Estimated by a model fitted to DFT

{"compound": "Ti₅Se₄(100) grown on AgAlTe₂(101)", "method": "ML-estimated r²SCAN+rVV10", "remark": "this method failed a lab check: work of separation", "work of separation [J/m²]": 0.45}
{"compound": "P63/mmc Pt2B(0001) on Fm-3m Al(111)", "method": "ML-estimated r²SCAN+rVV10", "work of separation [J/m²]": 3.64}
{"compound": "F-43m InP(100) on Fm-3m KH(110)", "method": "ML-estimated r²SCAN+rVV10", "work of separation [J/m²]": 1.12}
{"compound": "Ti₅Si₃(101̄0) grown on Nd₂O₂Se(0001)", "method": "ML-estimated r²SCAN+rVV10", "remark": "this method failed a lab check: work of separation", "work of separation [J/m²]": 2.08}
{"compound": "ScPdSb(110) grown on SrAl₄O₇(001)", "method": "ML-estimated r²SCAN+rVV10", "work of separation [J/m²]": 2.08}
{"compound": "TiSe(101̄0) grown on Ba₃SnO(100)", "method": "ML-estimated r²SCAN+rVV10", "work of separation [J/m²]": 1.11}
{"compound": "Al(110) grown on Ba₂ZnAs₂(010)", "method": "ML-estimated r²SCAN+rVV10", "remark": "this method failed a lab check: work of separation", "work of separation [J/m²]": 0.85}
{"compound": "Cr₂AlC(0001) grown on hexagonal MoS₂(0001)", "method": "ML-estimated r²SCAN+rVV10", "remark": "this method failed a lab check: work of separation", "work of separation [J/m²]": 1.88}